# Surrogate-model predictions for possibly hypothetical materials (not first-principles results)

When the Al0.125Ga0.875As0.5625Sb0.4375/In0.6875Ga0.3125As0.375Sb0.625 heterojunction, pseudomorphic on GaSb(001) is calculated with ML-HSE06 + SOC (remark: this method failed a lab check), the conduction-band offset (In0.6875Ga0.3125As0.375Sb0.625 minus Al0.125Ga0.875As0.5625Sb0.4375) is -0.1 eV.